Estimates, from a fitted model

For each compound: ML-estimated maximum zone-centre phonon frequency [cm⁻¹]; ML-estimated ΔH_f [eV/atom]; ML-estimated atomic volume Ω [Å³]; ML-estimated bulk modulus K [GPa]
AlCoO3 | 743 -2.36 8.56 237
Cu2Sn0.9Ge0.1O4 | 707 -1.27 11.05 137
Sr3CeAlAsO5 | 697 -3.08 16.30 94
NaFe(SiS3)2 | 593 -0.93 21.1 31.6
CuMoO2 | 749 -1.45 11.83 159
Ga4SiC4 | 866 0.07 12.40 155
Ru(SO4)2 (#12) | 1284 -1.27 12.84 27.4
KSrGaGeH2 | 1172 -0.44 21.2 29.4
SrLiEuH5 | 1241 -0.62 12.59 36.5
Cs2LaAgCl6 (Fm-3m) | 278 -2.19 32.5 24.1
VNi2HO5 | 1767 -1.69 10.30 106
Mg0.43Ga1.57O3 | 787 -2.45 11.38 154
Cs0.38Rb1.62SnCu3F12 | 623 -2.41 15.52 32.6
RbTiHO3 | 1952 -2.46 13.87 51
NaCdSiSe3F (#187) | 577 -1.25 24.0 31.6
Cr1.48Ga0.52O3 | 710 -2.36 9.82 224
Li2Fe(WO4)2 | 891 -2.23 10.67 114
YCoC3 | 1308 -0.25 11.50 153
Cs2Mn1.8Ni1.2S4 | 407 -1.09 25.8 25.4
SrSb2F12 (I-42d) | 695 -2.77 14.80 24.5
AgSb(PSe3)2 (#148) | 459 -0.19 25.2 29.3
BaCaAsF | 265 -2.43 25.8 43.6
Pr4Cr4Si19 | 435 -0.41 16.40 114
Rb2In2Br6 | 198 -1.41 35.6 15.2
Cs0.4Rb1.6SnCu3F12 | 623 -2.41 15.53 32.6
NaHoSe2 | 191 -1.92 25.3 42.0
ErGeTe3 | 249 -0.81 31.5 31.1
Mn2TiO6 | 766 -2.31 9.81 197
Re4S4O3 | 672 -0.93 14.89 148
BaTb2CoO5 | 721 -3.11 13.99 132
Sb1.06As0.94 | 188 -0.05 25.8 44.8
Cu4SnAs4 | 240 -0.07 18.00 78